Estimates, from a fitted model

Columns: ML-estimated bandgap [eV]; ML-estimated thermal expansion coefficient [10⁻⁶ K⁻¹]; ML-estimated characteristic Debye temperature [K]
Na3FO: 5.1 26.1 493
V2.96Ag0.04BiEu3O12: 1.7 7.6 425
Dy(GaS2)3: 2.8 10.2 288
cesium yttrium zinc oxide (CsYZnO₃): 4.5 13.4 325
Si₀.₄Ge₀.₆O₂: 6.3 8.4 443
calcium yttrium telluride (CaY₂Te₄): 1.6 11.9 197
Sr0.32Pb0.68S: 1.7 18.1 220
BaGaPrSe4: 2.4 13.8 201
Eu₀.₂Ba₀.₈Sb₂S₄: 1.5 16.0 197
calcium aluminum antimonide (Ca₃AlSb₃): 0.9 14.6 253
Ni₂SeS: 0.03 14.8 309
PbC₇O₃: 2.6 17.0 261
KH₂Cl₃O₉: 8.0 48.9 249
zirconium titanium sulfide (Zr₀.₆₄Ti₀.₃₆S₃): 1.5 12.2 310
indium nickel tantalum oxide (In₀.₇₅Ni₀.₂₅TaO₄): 4.0 6.0 437
Ba1.25Sr0.75CoGe2O7: 3.0 11.3 358